| compound | symmetry | case | method | remark | result |
|---|---|---|---|---|---|
| indium gallium zinc oxide (011) | Imma | from the bulk band edges | ML-HSE06 | - | IP 6.54 eV |
| V2Sn4Sb3As2Pd6 | I-4 | - | ML-r2SCAN | without LO-TO splitting | highest-frequency Γ mode without LO–TO splitting 247 1/cm |